Estimates, from a fitted model

Columns: ML-estimated band gap [electronvolts]; ML-estimated bulk modulus K [GPa]; ML-estimated formation enthalpy [eV/atom]; ML-estimated average volume per atom [Å³]; ML-estimated total thermal conductivity [W/(cm K)]
Sc₁.₄₄Er₀.₅₆O₂Se: 2.61, 116, -3.34, 15.32, 0.0448
AlSb₀.₉As₀.₁: 1.61, 58, -0.29, 28.2, 0.196
Tl8.1Ag0.9GdTe6: 0.61, 30.4, -0.48, 31.4, 0.00409
AgCuMgSbO₄: 2.09, 108, -1.52, 12.99, 0.0222
ErMoClO₄: 3.27, 66, -2.66, 16.79, 0.0305
KIn2CuSe4: 1.41, 29.8, -0.77, 27.9, 0.0102
NaInSnTe₄: 1.14, 16.2, -0.46, 35.9, 0.0074
Cu₆Sn₀.₉₅Ge₀.₀₅WS₈: 1.50, 61, -0.46, 19.64, 0.0221
CuInSe₁.₉₂S₀.₀₈: 0.99, 57, -0.53, 24.2, 0.0352
Zn₀.₆Fe₀.₄S: 2.08, 66, -0.81, 19.23, 0.0406
Rb2S2TeZn2: 2.95, 28.3, -1.11, 28.5, 0.0085
Na₁.₈Cs₀.₂Zn₂S₃: 3.50, 39.8, -1.16, 21.4, 0.0135
BaNd₂O₄: 4.63, 105, -3.50, 16.95, 0.0171
Mg₂Bi₂O₅: 3.09, 78, -2.00, 13.79, 0.0245
CeTl₁.₉K₀.₁P₂S₇: 2.37, 27.2, -0.91, 25.3, 0.0071
CrAsS₄ (C2/m): 1.11, 27.6, -0.44, 20.3, 0.0390
GaAs₀.₉₆N₀.₀₄ (F4̄3m): 1.22, 75, -0.39, 22.1, 0.147
LuCrSiO₅: 3.64, 177, -3.18, 10.91, 0.0426
Rb₃Sm₄SnSb₃O₁₇: 4.19, 115, -2.63, 15.17, 0.0153
Pb₀.₉₄Sr₀.₀₆O: 2.39, 27.7, -1.24, 19.61, 0.0175
NaTiAg₃Te₄: 1.32, 25.4, -0.48, 29.8, 0.0058
MgS4Y2 (Fd-3m): 3.31, 70, -2.17, 24.2, 0.0352
Ce₀.₉₅Nd₀.₀₅ClO: 3.05, 81, -3.50, 19.15, 0.0221
Ag₂In₂SiS₆ (Cc): 2.40, 39.6, -0.63, 22.5, 0.0070
CoOBr: 2.49, 32.1, -0.91, 17.68, 0.058
LaN₅Ge₃: 3.14, 144, -0.58, 13.33, 0.072
RbYTe2Se0.4O5.6: 3.42, 37.4, -1.98, 18.44, 0.0109
Ga₁.₉₅Cu₀.₁S₂.₉: 2.67, 48.9, -0.98, 21.4, 0.0276
Cs₂Sn₀.₉In₀.₁I₅.₉₅: 1.21, 10.4, -1.07, 44.5, 0.00388
SiV2O7: 2.66, 45.3, -2.52, 13.22, 0.0430
Bi₂SeBr₂O₁₁: 3.79, 47.9, -0.57, 15.10, 0.0102
ZnMgBO3: 4.14, 106, -2.54, 10.41, 0.0338